Machine-learning estimates, not calculations

Sb hopping between interstitial positions in zinc-blende boron monoarsenide [F-43m] (q=0) was studied in ML-estimated r2SCAN, where its migration barrier equals 1.57 eV.
Within estimated r2SCAN, migration of the As_{P}–Vac_{P} pair in gallium monophosphide (q=+3) is found to have a migration barrier of 2.34 eV.
Migration of the Sr_{Al}–Vac_{Al} pair in aluminium nitride (q=-4) was studied in surrogate HSE06, where its migration barrier equals 2.92 eV.
Migration of the F_{Se}–Vac_{Se} pair in zinc monoselenide (q=+3) was studied in ML-predicted r2SCAN, where its migration barrier equals 1.5 eV.
Within estimated HSE06, Hf migration by the interstitial mechanism in Sc2O3 [Ia-3] (bixbyite, charge +4) is found to have a migration barrier of 2.34 eV.
B hopping between interstitial positions in diamond-cubic carbon [Fd-3m] (q=-2) was studied in ML-predicted r2SCAN, where its migration barrier equals 2.92 eV.
Within ML-HSE06, Zr hopping between interstitial positions in gallium mononitride (q=0) is found to have a migration barrier of 1.72 eV.
N-vacancy-assisted migration of N-site Au in titanium(III) nitride was studied in surrogate r2SCAN, where its migration barrier equals 3.61 eV.
Within ML-r2SCAN, Re hopping between interstitial positions in rhombohedral yttrium oxide fluoride [R-3m] (q=+2) is found to have a migration barrier of 2 eV.
Migration of the P_{Rh}–Vac_{Rh} pair in elemental rhodium was studied in ML-r2SCAN, where its migration barrier equals 1.2 eV.
Migration of the As_{Y}–Vac_{Y} pair in bixbyite yttrium sesquioxide [Ia-3] (q=-1) was studied in ML-estimated r2SCAN, where its migration barrier equals 2.74 eV.
Hf hopping between interstitial positions in β-trisilicon tetranitride [P6_3/m] (q=+1) was studied in ML-HSE06, where its migration barrier equals 0.97 eV.
Within ML-predicted r2SCAN, migration of the Au_{Si}–Vac_{Si} pair in C54 titanium disilicide [Fddd] is found to have a migration barrier of 1.25 eV.
Within ML-r2SCAN, migration of the I_{Si}–Vac_{Si} pair in fluorite-type nickel disilicide [Fm-3m] is found to have a migration barrier of 1.76 eV.
Within ML-r2SCAN, migration of the Sr_{Mg}–Vac_{Mg} pair in magnesium monoxide (q=-2) is found to have a migration barrier of 2.47 eV.
Pd hopping between interstitial positions in hexagonal lanthanum sesquioxide [P-3m1] (q=+3) was studied in ML-estimated r2SCAN, where its migration barrier equals 1.59 eV.
Migration of the C_{Te}–Vac_{Te} pair in zinc telluride (q=+2) was studied in surrogate r2SCAN, where its migration barrier equals 1.6 eV.
Within ML-predicted r2SCAN, migration of the Sc_{Au}–Vac_{Au} pair in gold is found to have a migration barrier of 0.81 eV.
F migration by the vacancy mechanism in SiC [F-43m] (3C, on C's site, paired with a vacancy of C, charge -1) was studied in estimated r2SCAN, where its migration barrier equals 3.95 eV.
Ru migration by the interstitial mechanism in AlAs [F-43m] (zinc-blende, charge 0) was studied in ML-predicted r2SCAN, where its migration barrier equals 1.08 eV.
Within ML-r2SCAN, Co hopping between interstitial positions in zircon-type hafnium(IV) silicate [I4_1/amd] (q=+2) is found to have a migration barrier of 0.6 eV.
Vanadium hopping between interstitial positions in indium monophosphide (q=+3) was studied in surrogate r2SCAN, where its migration barrier equals 1.44 eV.
Within ML-predicted r2SCAN, migration of the Fe_{Be}–Vac_{Be} pair in wurtzite beryllium monoxide [P6_3mc] (q=-3) is found to have a migration barrier of 1.98 eV.
Br migration by the vacancy mechanism in CdTe [F-43m] (zinc-blende, on Te's site, paired with a vacancy of Te, charge +3) was studied in ML-r2SCAN, where its migration barrier equals 1.11 eV.
Within ML-estimated r2SCAN, Hf migration by the interstitial mechanism in GaAs [F-43m] (zinc-blende, charge +1) is found to have a migration barrier of 1.99 eV.
Within ML-predicted HSE06, I migration by the interstitial mechanism in ZnS [F-43m] (zinc-blende, charge +3) is found to have a migration barrier of 1.25 eV.
Migration of the Sc_{Si}–Vac_{Si} pair in elemental silicon (q=-1) was studied in ML-predicted HSE06, where its migration barrier equals 1.89 eV.
Migration of the C_{O}–Vac_{O} pair in bixbyite diindium trioxide [Ia-3] (q=0) was studied in estimated r2SCAN, where its migration barrier equals 2.15 eV.
Pd hopping between interstitial positions in monoclinic zirconium(IV) oxide [P2_1/c] (q=+4) was studied in surrogate r2SCAN, where its migration barrier equals 3.33 eV.
Sb hopping between interstitial positions in garnet Y3Al5O12 [Ia-3d] (q=-1) was studied in surrogate HSE06, where its migration barrier equals 0.64 eV.
Within estimated HSE06, Sn migration by the interstitial mechanism in LiTaO3 [R3c] (rhombohedral, charge +4) is found to have a migration barrier of 2.52 eV.
Ru hopping between interstitial positions in θ-aluminum(III) oxide [C2/m] (q=+4) was studied in surrogate r2SCAN, where its migration barrier equals 1.84 eV.